Estimates, from a fitted model

For each compound: ML-estimated volume per atom V₀ [Å^3]; ML-estimated linear coefficient of thermal expansion [10⁻⁶/K]
Sr3As2S8N10H26: 12.40 22.7
Pb0.9Sn0.1Se0.94Te0.06: 28.9 19.6
Co4GeP3.92As0.08H12O22: 9.56 14.5
ClO (chlorine monoxide): 21.2 44.8
TiHg2: 19.30 18.4
Zr6Fe0.7Ni0.3Bi2 (space group P-62m): 22.0 10.1
Cs2Pd(OF)2: 21.8 26.9
FeW2O6 (space group P42/mnm): 11.11 6.1
Ce4Mo1.6W0.4O11: 13.93 9.4
YbMo6Al8: 16.08 8.9
BaNaSeF: 24.1 24.0
K6GdB3O9: 15.91 19.6
Cd0.98Be0.02Se: 27.7 4.2
Na2PdH4(SeO5)2 (space group P21/c): 11.87 23.8
Ca3FeH3O6: 10.91 11.5
SmScS3: 21.4 11.8
SnMg: 24.3 24.0
NbSnAsO2: 16.67 10.5
Ca2SiRh2: 20.3 12.2
F2Fe2H12N2O5V4: 8.63 15.4
KZr3Pb2As6O25: 15.31 6.0
Na1.5Cs0.5NbF6: 15.87 21.8
FeTe4H4C6SN3: 18.12 18.1
Eu4Se3: 30.4 17.3